Surrogate-model predictions

estimated DFT-HSE06 predicts that the platinum–oxygen complex (Pt$_{\mathrm{Si}}$–O$_{\mathrm{i}}$) in 4H-silicon carbide (remark: shallow levels aren't counted) has an ε(0/1+) − E$_v$ of 0.34 eV.

ML-estimated DFT-HSE06 predicts that the nitrogen–yttrium complex (NO–YSi) in quartz (silica) (space group P3$_2$21, trigonal) (remark: shallow levels aren't counted) has an ε(2+/3+) − E$_v$ of 0.46 eV.

ML-predicted DFT-HSE06 predicts that the molybdenum–strontium complex (MoHf–SrHf) in monoclinic hafnium oxide has a binding energy of the complex (positive means attraction) for Mo$_{\mathrm{Hf}}^{0}$ + Sr$_{\mathrm{Hf}}^{2-}$ ⇌ (Mo$_{\mathrm{Hf}}$-Sr$_{\mathrm{Hf}}$)$^{2-}$ of 0.18 eV.

estimated DFT-HSE06 gives the arsenic–cobalt complex (As$_{\mathrm{N}}$–Co$_{\mathrm{i}}$) in hexagonal gallium nitride (remark: shallow levels aren't counted) an ε(2+/3+) − E$_v$ of 0.44 eV.